Estimated by a model fitted to DFT

Formula & System & Functional & Migration barrier [eV] \\
\hline
monoclinic hafnia & migration of the vanadium interstitial, q = +2 & surrogate DFT-r2SCAN & 2.97 \\